Machine-learning estimates, not calculations

tetragonal MoSi₂(110) deposited on hexagonal La(0001) / ML-r2SCAN+rVV10 / work of separation 2.94 J/m²
cubic YPd₃(100) deposited on trigonal La₂O₂Se(011̄1) / ML-r2SCAN+rVV10 (remark: this method failed a lab check: work of separation) / work of separation 1.45 J/m²
MgCu2-type ScNi₂(111) deposited on trigonal Se(101̄0) / ML-r2SCAN+rVV10 (remark: this method failed a lab check: work of separation) / work of separation 4.15 J/m²
hexagonal FeSn(0001) deposited on rhombohedral Al₂O₃(0001) / ML-r2SCAN+rVV10 (remark: this method failed a lab check: work of separation) / work of separation 1.67 J/m²
hexagonal VB₂(101̄2) deposited on CsCl-type TiRe(110) / ML-r2SCAN+rVV10 / work of separation 5.01 J/m²
Cmcm HfSi2(010) on Cmcm ScGe(010) / ML-r2SCAN+rVV10 / work of separation 2.31 J/m²
cubic antiperovskite K₃OI(100) deposited on cubic NaF(100) / ML-r2SCAN+rVV10 / work of separation 0.43 J/m²
rhombohedral Sb₂TeSe₂(0001) deposited on cubic BaTe(100) / ML-r2SCAN+rVV10 / work of separation 0.34 J/m²
cubic CaTe(100) deposited on tetragonal AgYTe₂(001) / ML-r2SCAN+rVV10 / work of separation 0.34 J/m²
tetragonal LuVO₄(100) deposited on zircon-type ZrSiO₄(100) / ML-r2SCAN+rVV10 / work of separation 2.06 J/m²
trigonal CaZn₂As₂(0001) deposited on cubic K₂PdCl₆(111) / ML-r2SCAN+rVV10 / work of separation 0.87 J/m²
cubic Nb₃Pt(100) deposited on full-Heusler Co₂MnGe(100) / ML-r2SCAN+rVV10 / work of separation 4.92 J/m²
hexagonal Co(101̄1) deposited on rhombohedral Sb(0001) / ML-r2SCAN+rVV10 / work of separation 1.54 J/m²
Fm-3m Pt(110) on P212121 ZnO2H2(001) / ML-r2SCAN+rVV10 (remark: this method failed a lab check: work of separation) / work of separation 1.35 J/m²
V(110)/Nb-terminated NbB₂(0001) / ML-r2SCAN+rVV10 (remark: this method has passed no lab check, and failed one on pairs that react) / work of separation 5.35 J/m²
cubic HfC(100) deposited on body-centered cubic Ra(110) / ML-r2SCAN+rVV10 / work of separation 1.14 J/m²
Cmc21 Ca3Ti2O7(100) on I41/a BaWO4(001) / ML-r2SCAN+rVV10 / work of separation 1.15 J/m²
orthorhombic InS(010) deposited on high-temperature BaGeO₃(001) / ML-r2SCAN+rVV10 / work of separation 0.73 J/m²
Cmcm Pd3S(001) on P21/m ZrS3(001) / ML-r2SCAN+rVV10 (remark: this method failed a lab check: work of separation) / work of separation 1.46 J/m²
B2 TlCl(110) deposited on orthorhombic Sr₂PdO₃(001) / ML-r2SCAN+rVV10 / work of separation 0.52 J/m²
R-3m Bi(01-12) on I4/mcm Ta5Si3(110) / ML-r2SCAN+rVV10 / work of separation 2.45 J/m²
trigonal Er₂O₂Se(0001) deposited on rhombohedral RbPrSe₂(101̄1) / ML-r2SCAN+rVV10 / work of separation 0.54 J/m²
cubic SrPd₂(100) deposited on CuAu-I-type MnPt(001) / ML-r2SCAN+rVV10 / work of separation 3.13 J/m²
Ga(010)/Sn-terminated Ti₂SnC(0001) / ML-r2SCAN+rVV10 (remark: this method has passed no lab check, and failed one on pairs that react) / work of separation 1.72 J/m²